Task: estimate the ML-r2SCAN meta-GGA result for SiTa on a-ZrO2 (remark: a learned potential made the glass).
Answer: unrelaxed W_sep 1.93 J/m^2

Task: estimate the ML-r2SCAN meta-GGA result for C19H11NO2 [Pc, monoclinic] (T/K = 300).
Answer: κL (isotopically pure) 1.81 W/mK

Task: estimate the ML-r2SCAN with HSE06's shift result for amorphous 44GeO2·37ZrO2·19SiO2 (remark: a learned potential made the glass; this method failed a lab check).
Answer: predicted Tauc gap 5.39 eV

Task: estimate the ML-HSE06 hybrid DFT result for C5H7N3OS [P-1].
Answer: electronic contribution to the dielectric constant 3.00

Task: estimate the ML-r2SCAN meta-GGA result for the (100) lithium scandate surface [I41/amd, tetragonal] (from the bulk band edges).
Answer: ionization energy 5.51 eV

Q: What does ML-HSE06 hybrid DFT give for CsRbCaH4 [I4mm]?
A: The predicted bandgap energy is 4.24 eV.

Task: estimate the ML-r2SCAN+rVV10 result for the (1-10) surface of BiVO4 [P-1].
Answer: surface formation energy 0.62 J/m^2

Task: estimate the ML-HSE06 hybrid DFT result for the (11-1) Cs2SiB4O9 surface [C2, monoclinic] (from the bulk band edges).
Answer: ionization energy 7.38 eV

Q: What does ML-r2SCAN with HSE06 band edges give for a Te antisite on the Mg site (Te_Mg) in magnesium cadmium telluride (MgCd2Te3) [Cc, monoclinic] (remark: further charges may be stable)?
A: The (+/0) CTL above the VBM is 0.62 eV.

Q: What does ML-r2SCAN meta-GGA give for intermetallic Ho2Ag7Al12 [P-6, hexagonal] (remark: 4f levels left out)?
A: The predicted bandgap energy is 0.00 eV.

Q: What does ML-r2SCAN with HSE06 band edges give for Ti3Cu4/Ge(111) (remark: this method failed a lab check)?
A: The n-type Schottky barrier height is 0.48 eV.

Task: estimate the ML-r2SCAN+U result for the (010) Al8SiO14 surface [Pmc21, orthorhombic].
Answer: surface formation energy 1.49 J/m^2